Ca₄ClPS₂ [I4/mmm] by ML-r2SCAN → cohesive energy (E_coh) 4.56 eV/atom
Ni₅Ta₂ [Ibam] by ML-r2SCAN → imaginary dielectric function ε2 (interband only) at 0.5 eV 61
F₄MnRb [P2₁/c] by ML-r2SCAN+U → logarithmic volume derivative of the magnetic moment 0.05
O₁₂Pr₅Y₃ [I2₁2₁2₁], at 300 K by ML-r2SCAN → heat-capacity-weighted anharmonic linewidth (% of frequency) 1.76
Au₄Ca₃Dy₉Ni₄ [P3m1] by ML-r2SCAN → density of states at the Fermi level with spin-orbit coupling 0.75 per eV per atom
B₁₂Cr₁₂Cu₂Ge₂Si₃ [Immm] by ML-r2SCAN → cohesive energy (E_coh) 5.04 eV/atom
Ag₁₁Al₄Mg₂₆Zr₃₅ [P6₃/mcm] by ML-r2SCAN → estimated band gap including spin-orbit coupling 0.00 eV
germanium carbide [R3m] by ML-r2SCAN → atomic volume 11.8 Å3/atom